Properties predicted by machine learning:

hexagonal Mg4PoSe3 (space group P-6m2, hexagonal) by ML-r2SCAN and r2SCAN+rVV10 → static dielectric constant 15.9
hexagonal As3NiBiS7 (space group P63, hexagonal) by ML-DFT-r2SCAN → static dielectric constant 17.5
CsSnCl3 (space group P21/c) by ML-r2SCAN and r2SCAN+rVV10 → static dielectric constant 9.0
cubic Al3ZnAgP4 (space group F-43m, cubic) by ML-DFT-r2SCAN → static dielectric constant 11.6
rhombohedral LiHoS2 (space group R-3m, rhombohedral) by ML-r2SCAN+rVV10 → static dielectric constant 18.2
orthorhombic Sc3FeO6 (space group Cmc21, orthorhombic) by ML-DFT-r2SCAN → static dielectric constant 19.2
Mg14MnVO16 (space group P4/mmm) by ML-r2SCAN+U and HSE06 → static dielectric constant 9.9
tetragonal lutetium phosphate (space group I41/amd, tetragonal) by ML-HSEsol → static dielectric constant 8.4
tetragonal strontium hydride iodide (space group P4/nmm, tetragonal) by ML-r2SCAN and r2SCAN+rVV10 → static dielectric constant 8.3
monoclinic IrSiP (space group P21/c, monoclinic) by ML-HSEsol → static dielectric constant 21.8
CsVF6 (space group R-3) by ML-DFT-r2SCAN → static dielectric constant 6.21
tetragonal ZnWNF5 (space group P4, tetragonal) by ML-r2SCANh → static dielectric constant 6.8